* HfTa$_4$N$_5$ (space group C2/m, monoclinic): ML-r2SCAN calculated density 14.6 g/cm³
* Ca$_6$ZrZnSi$_4$W$_6$ (space group P2/m, monoclinic): ML-r2SCAN atomic volume 22.1 A^3/atom
* ordered Ba$_{0.625}$Sr$_{0.375}$ (space group Pmm2, orthorhombic): ML-r2SCAN Im ε$_{inter}$ at ħω = 1 eV 24.3
* Sr$_4$RhAg$_2$ (space group C2/m, monoclinic): ML-r2SCAN Im ε$_{inter}$ at ħω = 0.75 eV 32.0